Machine-learning estimates, not calculations

{"formula": "wurtzite gallium nitride", "sg": "P63mc, #186", "case": "gallium-gallium pair (Ga_N–Ga_i)", "xc": "ML-predicted DFT-HSE06", "complex binding energy (positive = bound) for Ga_N′′ + Ga_i• -> (Ga_N–Ga_i)′ [eV]": 2.76}
{"formula": "YF3", "sg": "Pnma", "case": "Ta migration by the interstitial mechanism, orthorhombic, charge +2", "xc": "surrogate DFT-r2SCAN", "migration barrier [eV]": 1.79}
{"formula": "zinc-blende Si0.5Ge0.5", "case": "rhenium-antimony pair (Re_Ge–Sb_Si), ordered alloy phase", "xc": "estimated DFT-HSE06", "complex binding energy (positive = bound) for E_F at the VBM [eV]": -0.34}
{"formula": "rutile tin dioxide", "sg": "P42/mnm, #136", "case": "gallium-chromium pair (Ga_Sn–Cr_i)", "xc": "ML-predicted DFT-HSE06", "remark": "shallow levels aren't counted", "ε(2+/+) − E_v [eV]": 2}
{"formula": "monoclinic HfO2", "sg": "P21/c", "case": "interstitial F next to interstitial Li", "xc": "surrogate DFT-HSE06", "remark": "shallow levels aren't counted", "ε(0/2−) − E_v [eV]": 5.68}
{"formula": "bixbyite scandium oxide", "sg": "Ia-3, #206", "case": "interstitial iron (Fe_i) diffusion, 3+ charge state", "xc": "ML-estimated DFT-r2SCAN", "migration barrier [eV]": 1.53}
{"formula": "wurtzite zinc oxide", "sg": "P63mc, #186", "case": "interstitial carbon (C_i) diffusion, 2- charge state", "xc": "ML-estimated DFT-HSE06", "migration barrier [eV]": 1.54}
{"formula": "beta-silicon nitride", "case": "gallium-magnesium pair (Ga_N–Mg_Si)", "xc": "ML-estimated DFT-HSE06", "remark": "shallow levels aren't counted", "ε(3+/2+) − E_v [eV]": 0.51}
{"formula": "AlAs", "sg": "F-43m", "case": "Re migration by the vacancy mechanism, zinc-blende, on Al's site, paired with a vacancy of Al, charge -4", "xc": "surrogate DFT-HSE06", "migration barrier [eV]": 2.27}
{"formula": "rhombohedral lanthanum aluminate", "sg": "R-3c, #167", "case": "carbon-lithium pair (C_Al–Li_La)", "xc": "ML-DFT-HSE06", "complex binding energy (positive = bound) for C_Al•• + Li_La× -> (C_Al–Li_La)•• [eV]": 1.15}
{"formula": "alpha-quartz SiO2", "sg": "P3221", "case": "Ca on Si's site next to interstitial Cu", "xc": "estimated DFT-HSE06", "complex binding energy (positive = bound) for Ca_Si× + Cu_i•• -> (Ca_Si–Cu_i)•• [eV]": 1.98}
{"formula": "diamond-cubic germanium", "case": "tellurium-nickel pair (Te_Ge–Ni_i)", "xc": "estimated DFT-HSE06", "complex binding energy (positive = bound) for Te_Ge•• + Ni_i× -> (Te_Ge–Ni_i)•• [eV]": -0.08}
{"formula": "monoclinic ordered Hf0.5Zr0.5O2", "sg": "Pc, #7", "case": "boron-oxygen pair (B_Zr–O_i), ordered alloy phase", "xc": "ML-estimated DFT-HSE06", "complex binding energy (positive = bound) for B_Zr× + O_i× -> (B_Zr–O_i)× [eV]": 1.28}
{"formula": "fluorite calcium fluoride", "case": "molybdenum-sodium pair (Mo_Ca–Na_Ca)", "xc": "ML-predicted DFT-HSE06", "remark": "shallow levels aren't counted", "ε(+/0) − E_v [eV]": 4.74}
{"formula": "sphalerite zinc selenide", "case": "beryllium-silicon pair (Be_Zn–Si_Zn)", "xc": "estimated DFT-HSE06", "complex binding energy (positive = bound) for neutral pair from neutral constituents [eV]": 0.21}
{"formula": "diamond-cubic silicon", "sg": "Fd-3m, #227", "case": "diffusion of silicon-site cobalt via silicon vacancies, neutral charge state", "xc": "surrogate DFT-r2SCAN", "migration barrier [eV]": 1.12}
{"formula": "monoclinic gallium oxide", "case": "lutetium-vacancy pair (Lu_Ga–V_Ga)", "xc": "ML-estimated DFT-HSE06", "complex binding energy (positive = bound) for Lu_Ga× + V_Ga′ -> (Lu_Ga–V_Ga)′ [eV]": 0.38}
{"formula": "BeO", "sg": "P63mc", "case": "Zr migration by the vacancy mechanism, wurtzite, on Be's site, paired with a vacancy of Be, charge 0", "xc": "surrogate DFT-r2SCAN", "migration barrier [eV]": 2.97}
{"formula": "zinc-blende gallium phosphide", "case": "oxygen-silicon pair (O_P–Si_P)", "xc": "surrogate DFT-HSE06", "complex binding energy (positive = bound) for neutral pair from neutral constituents [eV]": 1.92}
{"formula": "4H-silicon carbide", "case": "chlorine-platinum pair (Cl_C–Pt_Si)", "xc": "ML-estimated DFT-HSE06", "complex binding energy (positive = bound) for neutral pair from neutral constituents [eV]": 4.51}
{"formula": "monoclinic zirconia", "case": "barium-copper pair (Ba_Zr–Cu_i)", "xc": "surrogate DFT-HSE06", "remark": "shallow levels aren't counted", "ε(3+/2+) − E_v [eV]": 0.46}
{"formula": "cubic boron nitride", "case": "vacancy-sodium pair (V_N–Na_i)", "xc": "surrogate DFT-HSE06", "remark": "shallow levels aren't counted", "ε(+/0) − E_v [eV]": 3.21}
{"formula": "θ-alumina", "sg": "C2/m, #12", "case": "diffusion of aluminum-site niobium via aluminum vacancies, 1- charge state", "xc": "estimated DFT-r2SCAN", "migration barrier [eV]": 2.78}
{"formula": "tungstenite (tungsten disulfide)", "sg": "P63/mmc, #194", "case": "lithium-yttrium pair (Li_W–Y_W)", "xc": "ML-estimated DFT-HSE06", "complex binding energy (positive = bound) for neutral pair from neutral constituents [eV]": 1.67}
{"formula": "alpha-SnO", "sg": "P4/nmm", "case": "As on Sn's site next to F on O's site", "xc": "estimated DFT-HSE06", "remark": "shallow levels aren't counted", "E_c − ε(2+/0) [eV]": 0.42}
{"formula": "ordered zinc-blende In0.5Ga0.5As", "sg": "P-4m2, #115", "case": "interstitial molybdenum (Mo_i) diffusion, neutral charge state", "xc": "ML-predicted DFT-r2SCAN", "migration barrier [eV]": 0.71}
{"formula": "ceria (CeO2)", "case": "lanthanum-phosphorus pair (La_Ce–P_O)", "xc": "ML-DFT-HSE06", "complex binding energy (positive = bound) for La_Ce′ + P_O••• -> (La_Ce–P_O)•• [eV]": 0.97}
{"formula": "rock-salt magnesium oxide", "sg": "Fm-3m, #225", "case": "interstitial cobalt (Co_i) diffusion, 3+ charge state", "xc": "ML-predicted DFT-r2SCAN", "migration barrier [eV]": 0.93}
{"formula": "alpha-quartz germanium dioxide", "case": "carbon-yttrium pair (C_Ge–Y_Ge)", "xc": "ML-estimated DFT-HSE06", "complex binding energy (positive = bound) for E_F at the CBM [eV]": 0.93}
{"formula": "AlN", "sg": "P63mc", "case": "Ni migration by the interstitial mechanism, wurtzite, charge +1", "xc": "ML-estimated DFT-r2SCAN", "migration barrier [eV]": 0.98}
{"formula": "cubic cuprous oxide", "sg": "Pn-3m, #224", "case": "carbon-nickel pair (C_O–Ni_i)", "xc": "surrogate DFT-HSE06", "remark": "shallow levels aren't counted", "ε(2+/+) − E_v [eV]": 0.03}
{"formula": "C", "sg": "Fd-3m", "case": "Nb migration by the interstitial mechanism, diamond-cubic, charge +3", "xc": "surrogate DFT-HSE06", "migration barrier [eV]": 2.19}